These calculated values have been blurred a little, so none is exact.

The (0/2+) charge transition level below the CBM for S_N–O_N in wurtzite GaN (P63mc, no. 186), according to approximate HSE06, is 0.13 eV.
The approximate r2SCAN+rVV10 with HSE06 band edges data give the conduction band discontinuity ΔEc (positive if higher in the film) for P21/m HfSe3(001) on P6222 CrSi2(10-10) as -1.2 eV.
Result for vacancy-mediated antimony diffusion on the silicon sublattice in 4H-SiC (P63mc, no. 186, charge state +1, unpaired electrons: 2), approximate r2SCAN level, energy barrier for migration within the (0 0 1) plane: 6.40 eV.
Applied to the interface of Si on Si0.75Ge0.25(001) (remark: the alloy is an ordered stand-in), approximate HSE06 gives the valence band discontinuity ΔEv (positive if higher in Si) as about -0.2 eV.
We report the approximate HSE06 binding energy for neutral defects (positive = bound) for H_i–Ca_Al in corundum (Al2O3) as about 5.70 eV.
Note on Ga(010) on SiO2(101) (α-cristobalite structure) (remark: this method failed a lab check: a work of adhesion's change between two substrates): ideal work of separation (W_sep) with approximate r2SCAN+rVV10 is 0.1 J m⁻².
The entry for Te_As–Be_Ga in CuAu-I ordered In0.5Ga0.5As (P-4m2, no. 115, ordered alloy phase) records the approximate HSE06 binding energy for Be_Ga (q = -1) + Te_As (q = +1) ⇌ (Be_Ga–Te_As) (q = 0) (positive = bound) as 0.2 eV.
In the case of the junction between In0.3125Ga0.6875As0.8125Sb0.1875 and In0.375Al0.25Ga0.375As, (001) orientation, at the in-plane lattice constant of InP, the conduction band discontinuity ΔEc (positive if higher in the second layer) from approximate HSE06 + SOC is 0.3 eV.
Evaluating the migration barrier along [1 0 1] for manganese interstitial migration in monoclinic HfO2 (P21/c, no. 14, charge state +2, unpaired electrons: 3) (remark: If the spin changes on the way, to 5 unpaired electrons, the barrier in r2SCAN could be as low as 2.97 eV; If the spin changes on the way, to 5 unpaired electrons, the barrier in HSE06 could be as low as 2.69 eV) with approximate HSE06 gives 3.24 eV.
The approximate r2SCAN data give the unrelaxed interfacial separation energy per unit area for crystalline Mo3ScN4 on amorphous HfO2 with 2 O/nm² between them (remark: a learned potential made the glass) as about 3.24 J m⁻².
For Mg_Si–Mg_Si in alpha-quartz SiO2 (remark: Mg_Si–Mg_Si(-3) may not be converged; Mg_Si–Mg_Si can rearrange into a lower defect), the (3-/2-) charge transition level below the CBM expected from approximate HSE06 is about 3.15 eV.
Note on copper interstitial migration in α-quartz GeO2 (P3121, no. 152, charge state +1): activation barrier for 3D migration (upper bound) with approximate r2SCAN is about 0.64 eV.
Question: For P on Si's site next to Si on Hf's site in HfSiO4 (I41/amd) (remark: P_Si–Si_Hf(-4) may not be converged; P_Si–Si_Hf(-5) can rearrange into a lower defect; P_Si–Si_Hf(-5) may not be converged; the host may rearrange around P_Si–Si_Hf(-4)), what is the (5-/4-) charge transition level above the VBM in approximate PBE0? Answer: about 7.26 eV.
The table lists the approximate r2SCAN energy of the substitutional solute deep inside the Si region, relative to the primary interface site for lead occupying Ge or Si lattice sites at the interface of germanium on (001)-oriented silicon (1.69×10¹⁴ atoms/cm²) as about 0.09 eV.
The approximate PBE0 data give the binding energy for C_O (q = -2) + C_O (q = -2) ⇌ (C_O–C_O) (q = -4) (positive = bound) for C_O–C_O in monoclinic HfO2 (remark: a level of C_O–C_O may be missing) as about -1.2 eV.
The valence band discontinuity ΔEv (positive if higher in the film) obtained with approximate r2SCAN+rVV10 with HSE06 band edges for the indium monoselenide (0001) (R3m)/aluminum arsenide (111)A (F-43m) heterojunction is -1.32 eV.
